Estimated by a model fitted to DFT

crystal; symmetry; system; functional; E_bind for Zn_Ga⁻ + Fe_i²⁺ -> (Zn_Ga–Fe_i)⁺ (isolated defects minus complex) [eV]
wurtzite GaN; P63mc; Zn on Ga's site next to interstitial Fe; ML-predicted HSE; 1.55